# Learned estimates of DFT results (not first-principles results)

crystal, space group, functional, E_vac − E_F [eV]
BaNi5P3(110) surface, Fd-3m, ML-DFT-r2SCAN, 3.33
Ba3GaO(001) surface, Pnma, ML-r²SCAN+rVV10, 2.11
Mn3Fe9C4(03-1) surface, P1, ML-DFT-r2SCAN, 4.25
Ir5Bi4(010) surface, P2_1/m, ML-DFT-r2SCAN, 4.09